# Learned estimates of DFT results for real and hypothetical materials (not simulated directly)

Calculations on Cs₂P₂Se₆ [Immm] with ML-HSE06 yield a predicted VBM–CBM gap of 1.9 eV. With ML-r2SCAN+rVV10, we obtain for the Sn₂PdI₆ (111) surface [P2₁/c] (from the bulk band edges) an ionization potential of 6.0 eV. With ML-r2SCAN, we obtain for In₂GaCo₁₄Ir₇Ru₁₂ [P-1] an E_form of 0.1 eV atom⁻¹. Calculations on BaV₂O₆ (barium metavanadate) [C2/m] with ML-r2SCAN yield a low-frequency dielectric constant of 13. Calculations on Cr₇RuN₁₆ [P-6m2] with ML-r2SCAN yield a modulus of rigidity of 236 GPa. Calculations on the Cu₃S (111) surface [Cmcm] with ML-r2SCAN yield an E_surf of 0.5 J m⁻². Calculations on the CrB-type TaB(010)/cubic K₂SiF₆(111) contact with ML-r2SCAN+rVV10 with HSE06 band edges (remark: this method failed a lab check) yield a Schottky barrier height for electrons of 3.2 eV. With ML-r2SCAN, we obtain for BeSiN2 [I-42d] (temperature: 300) a lattice contribution to the thermal conductivity at 300 K (directional average, single isotope per element, r2SCAN + BTE) of 188 W m⁻¹ K⁻¹. With ML-RPBE, we obtain for the (100) surface of Ba6HfTi3InAg5 [F-43m] an adsorption energy of CO calculated with the RPBE functional of -1.8 eV. With ML-r2SCAN, we obtain for Cs₂KGa₉ [I-4m2] a low-frequency dielectric constant of 31. With ML-r2SCAN, we obtain for Zr₂PdNi₄As₄ [Pm] an ω_p of 1.7 eV. With ML-r2SCAN, we obtain for the Fe₃Ge–Si(111) interface an areal energy density of the interface of 1.8 J m⁻². With ML-HSE06+SOC, we obtain for the HgCdS (Hg content 62.5%)/In₀.₂₅Al₀.₀₆₂₅Ga₀.₆₈₇₅As₀.₇₅Sb₀.₂₅ interface, (001) orientation, at the in-plane lattice constant of InP (remark: this method failed a lab check) a CBM of the second layer relative to the first layer of 0.7 eV. Calculations on the Zr₃Si₂–InP(110) interface with ML-r2SCAN yield an areal energy density of the interface of 0.0 J m⁻². Calculations on VOF₃ (vanadium(V) oxyfluoride) [P2₁2₁2₁] with ML-r2SCAN+rVV10 yield a predicted VBM–CBM gap of 3.4 eV. Calculations on the (116) surface of KPd4Ga6 [I4/mmm] with ML-r2SCAN yield an E_surf of 0.7 J m⁻². Calculations on a-Si₀.₇P₀.₃O₂.₁₅ in contact with Ga₂AsSb with ML-r2SCAN with hybrid band edges (remark: a learned potential made the glass; this method failed a lab check) yield a CBM of the insulator relative to the semiconductor of 4.1 eV. Calculations on a substitutional Ni impurity at the H site (NiH) in C₆H₈O₄Zn [P-1] with ML-HSE06 (remark: further charges may be stable) yield a trap level E_t − E_v (0/-) of 4.2 eV. With ML-r2SCAN+rVV10, we obtain for Ga(010)/Ti-ended Ti₃SiC₂(0001) (312 MAX structure) (remark: this method failed a lab check) an interfacial work of separation of 3.6 J m⁻². With ML-r2SCAN, we obtain for Sr₂SiSn₂Pd₂Se₄S₆ [P-1] an effective mass (holes) of 2.2 m_e. With ML-r2SCAN, we obtain for Ti₂GeO₆ [P-31m] an effective mass (holes) of 1.5 m_e. Calculations on the Zr₃Ir–GaN(10-10) interface with ML-r2SCAN with HSE06 band edges (remark: this method failed a lab check) yield a Schottky barrier height for electrons of 0.8 eV. Calculations on KAuCd₃ [I4mm] with ML-r2SCAN yield a modulus of rigidity of 10 GPa. With ML-r2SCAN, we obtain for Y₂RuPt₃Ge₄ [P-4m2] a predicted VBM–CBM gap of 0.0 eV.